Approximate values from a learned model for materials that may not exist:

| Crystal | Space group | Functional | Predicted band gap [eV] |
|---|---|---|---|
| rhombohedral Mg2SeS | R-3m | ML-evGW0 | 4.02 |